ML-DFT-r2SCAN gives Ti2Pd2AlSb (I-42d) a largest harvesting figure of 0.3 GPa.
ML-DFT-HSE06 gives monoclinic NiTeO₄ (P2₁/c) an electronic polarisability of 8 Å³ per formula unit.